# Estimates from a network trained on simulations for known or invented materials (not simulated directly)

compound; method; remark; ΔVth [V]
a-SiO2/(V,Y)Ox/a-HfO2 (V:Y = 50:50 in the interlayer); ML-DFT (r2SCAN); "a learned potential made the glass; this method failed a lab check; the HfO2 is largely crystalline"; -0.24
a-SiO2/(Gd,Ti)Ox/a-HfO2 (Gd:Ti = 75:25 in the interlayer); ML-DFT (r2SCAN); "a learned potential made the glass; this method failed a lab check; the HfO2 is largely crystalline"; -0.32
a-SiO2/(Sc,Ga)Ox/a-HfO2 (Sc:Ga = 75:25 in the interlayer); ML-DFT (r2SCAN); "a learned potential made the glass; this method failed a lab check; the HfO2 is largely crystalline"; -0.09
a-SiO2/(Ta,Nb)Ox/a-HfO2 (Ta:Nb = 50:50 in the interlayer); ML-DFT (r2SCAN); "a learned potential made the glass; this method failed a lab check; the HfO2 is largely crystalline"; -0.22
a-SiO2/(Ti,B)Ox/a-HfO2 (Ti:B = 75:25 in the interlayer); ML-DFT (r2SCAN); "a learned potential made the glass; this method failed a lab check; the HfO2 is largely crystalline"; -0.10
a-SiO2/(Nd,Rb)Ox/a-HfO2 (Nd:Rb = 75:25 in the interlayer); ML-DFT (r2SCAN); "a learned potential made the glass; this method failed a lab check; the HfO2 is largely crystalline"; -0.96
a-SiO2/(U,Tc)Ox/a-HfO2 (U:Tc = 75:25 in the interlayer); ML-DFT (r2SCAN); "a learned potential made the glass; this method failed a lab check; the HfO2 is largely crystalline"; -0.27
amorphous SiO2/HfO2 with an oxide layer of Tb; ML-DFT (r2SCAN); "a learned potential made the glass; this method failed a lab check; the HfO2 is largely crystalline"; -0.41
amorphous SiO2/HfO2 with an oxide layer of 50% C and 50% La; ML-DFT (r2SCAN); "a learned potential made the glass; this method failed a lab check; the HfO2 is largely crystalline"; -0.61
a-SiO2/(Rb,Dy)Ox/a-HfO2 (Rb:Dy = 75:25 in the interlayer); ML-DFT (r2SCAN); "a learned potential made the glass; this method failed a lab check; the HfO2 is largely crystalline"; -1.72
a-SiO2/(B,Mg)Ox/a-HfO2 (B:Mg = 50:50 in the interlayer); ML-DFT (r2SCAN); "a learned potential made the glass; this method failed a lab check; the HfO2 is largely crystalline"; -0.28
a-SiO2/(La,Sc)Ox/a-HfO2 (La:Sc = 50:50 in the interlayer); ML-DFT (r2SCAN); "a learned potential made the glass; this method failed a lab check; the HfO2 is largely crystalline"; -0.42
CeO_x-inserted amorphous SiO2/HfO2 at a cation dose of 10.9×10¹⁴ cm⁻²; ML-DFT (r2SCAN); "a learned potential made the glass; this method failed a lab check; the HfO2 is largely crystalline"; -0.49
a-SiO2/(Ti,In)Ox/a-HfO2 (Ti:In = 75:25 in the interlayer); ML-DFT (r2SCAN); "a learned potential made the glass; this method failed a lab check; the HfO2 is largely crystalline"; -0.09
a-SiO2/(Al,Po)Ox/a-HfO2 (Al:Po = 50:50 in the interlayer); ML-DFT (r2SCAN); "a learned potential made the glass; this method failed a lab check; the HfO2 is largely crystalline"; -0.60
amorphous SiO2/HfO2 with an oxide layer of 75% Li and 25% W; ML-DFT (r2SCAN); "a learned potential made the glass; this method failed a lab check; the HfO2 is largely crystalline"; -0.80
amorphous SiO2/HfO2 with an oxide layer of 50% Al and 50% P; ML-DFT (r2SCAN); "a learned potential made the glass; this method failed a lab check; the HfO2 is largely crystalline"; -0.10
a-SiO2/(Tm,Sn)Ox/a-HfO2 (Tm:Sn = 50:50 in the interlayer); ML-DFT (r2SCAN); "a learned potential made the glass; this method failed a lab check; the HfO2 is largely crystalline"; -0.14
a-SiO2/(Ge,Nb)Ox/a-HfO2 (Ge:Nb = 50:50 in the interlayer); ML-DFT (r2SCAN); "a learned potential made the glass; this method failed a lab check; the HfO2 is largely crystalline"; -0.15
a-SiO2/(Mg,Y)Ox/a-HfO2 (Mg:Y = 75:25 in the interlayer); ML-DFT (r2SCAN); "a learned potential made the glass; this method failed a lab check; the HfO2 is largely crystalline"; -0.37
amorphous SiO2/HfO2 stack with an oxide layer whose cations are 50% tantalum and 50% lithium at a combined areal density of 3.6×10¹⁴ cm⁻²; ML-DFT (r2SCAN); "a learned potential made the glass; this method failed a lab check; the HfO2 is largely crystalline"; -0.64
a-SiO2/(Rb,Ga)Ox/a-HfO2 (Rb:Ga = 50:50 in the interlayer); ML-DFT (r2SCAN); "a learned potential made the glass; this method failed a lab check; the HfO2 is largely crystalline"; -1.03
a-SiO2/(Y,Mo)Ox/a-HfO2 (Y:Mo = 75:25 in the interlayer); ML-DFT (r2SCAN); "a learned potential made the glass; this method failed a lab check; the HfO2 is largely crystalline"; -0.32
a-SiO2/(Ho,Tl)Ox/a-HfO2 (Ho:Tl = 50:50 in the interlayer); ML-DFT (r2SCAN); "a learned potential made the glass; this method failed a lab check; the HfO2 is largely crystalline"; -0.78
amorphous SiO2/HfO2 with an oxide layer of 50% C and 50% Lu; ML-DFT (r2SCAN); "a learned potential made the glass; this method failed a lab check; the HfO2 is largely crystalline"; -0.33
ZrO_x-inserted amorphous SiO2/HfO2 at a cation dose of 3.6×10¹⁴ cm⁻²; ML-DFT (r2SCAN); "a learned potential made the glass; this method failed a lab check; the HfO2 is largely crystalline"; -0.09
amorphous SiO2/HfO2 stack with an oxide layer whose cations are 50% gadolinium and 50% ytterbium at a combined areal density of 3.6×10¹⁴ cm⁻²; ML-DFT (r2SCAN); "a learned potential made the glass; this method failed a lab check; the HfO2 is largely crystalline"; -0.37
amorphous SiO2/HfO2 with an oxide layer of 50% Ca and 50% Sm; ML-DFT (r2SCAN); "a learned potential made the glass; this method failed a lab check; the HfO2 is largely crystalline"; -0.72
a-SiO2/(Ge,Pb)Ox/a-HfO2 (Ge:Pb = 50:50 in the interlayer); ML-DFT (r2SCAN); "a learned potential made the glass; this method failed a lab check; the HfO2 is largely crystalline"; -0.61
a-SiO2/(Th,Mo)Ox/a-HfO2 (Th:Mo = 50:50 in the interlayer); ML-DFT (r2SCAN); "a learned potential made the glass; this method failed a lab check; the HfO2 is largely crystalline"; -0.28
a-SiO2/(In,Li)Ox/a-HfO2 (In:Li = 75:25 in the interlayer); ML-DFT (r2SCAN); "a learned potential made the glass; this method failed a lab check; the HfO2 is largely crystalline"; -0.42
amorphous SiO2/HfO2 stack with an oxide layer whose cations are 50% cesium and 50% protactinium at a combined areal density of 3.6×10¹⁴ cm⁻²; ML-DFT (r2SCAN); "a learned potential made the glass; this method failed a lab check; the HfO2 is largely crystalline"; -0.93